Ca₂Zn₃Ga₁₀O₂₀ in P1, No. 1 by ML-r²SCAN → static dielectric constant κ 11.4
Pr2Ge2TeO9 in I41md by ML-r²SCAN → static dielectric constant κ 20.0
YHfZrTiN₅ in I4̄2m, No. 121 by ML-r²SCAN → static dielectric constant κ 81
YPO₄ in Pnma, No. 62 by ML-HSE → static dielectric constant κ 10.0
CsNiF₃ in Pm3̄m, No. 221 by ML-r²SCAN+U and HSE06 → static dielectric constant κ 6.11
BaCaMo₂O₈ in I4̄m2, No. 119 by ML-r²SCAN → static dielectric constant κ 8.8
LiScW₂O₈ in C2/c, No. 15 by ML-r²SCAN → static dielectric constant κ 17.5
La₂Mg₈AlGe₂P₁₁ in Cc, No. 9 by ML-r²SCANh → static dielectric constant κ 15.9
Mg₂GaPN₄ in Pmn2₁, No. 31 by ML-r²SCAN → static dielectric constant κ 8.6
In16Sn7PoTe32 in P-42m by ML-r²SCAN → static dielectric constant κ 18.8
Sr₂SnSe₄ in Ama2, No. 40 by ML-r²SCAN and r²SCAN+rVV10 → static dielectric constant κ 11.7
PtMoO₄ in P4/n, No. 85 by ML-r²SCAN+U and HSE06 → static dielectric constant κ 7.0
V₄Ni₃O₁₂ in C2, No. 5 by ML-r²SCAN+U and HSE06 → static dielectric constant κ 14.4
CsAl₂(PO₄)₂(OH)·4H₂O in Pba2, No. 32 by ML-r²SCAN and r²SCAN+rVV10 → static dielectric constant κ 5.99
Ba4Mo3S7 in Fm-3m by ML-r²SCAN and r²SCAN+rVV10 → static dielectric constant κ 12.7
CuMgVF4 in Cmcm by ML-r²SCAN+U and HSE06 → static dielectric constant κ 7.6
K₃OBr in Pnma, No. 62 by ML-r²SCAN and r²SCAN+rVV10 → static dielectric constant κ 8.5
Y4TiCO10 in C2/c by ML-r²SCAN → static dielectric constant κ 16.4
NH4CN7 in P21 by ML-r²SCAN → static dielectric constant κ 3.88
Sr3Ca3Zn2N4O2 in P4/mmm by ML-r²SCAN → static dielectric constant κ 20.6
Tm8Mo3O20 in P42/mcm by ML-r²SCAN → static dielectric constant κ 26.6
GaCr₃(BO₃)₄ in R32, No. 155 by ML-r²SCAN+U, with HSE06's ε∞ → static dielectric constant κ 9.1
Mn₆GeIr₄S₁₃ in P2₁/c, No. 14 by ML-r²SCAN → static dielectric constant κ 20.2
SrDy₂O₄ in Fd3̄m, No. 227 by ML-r²SCAN → static dielectric constant κ 13.1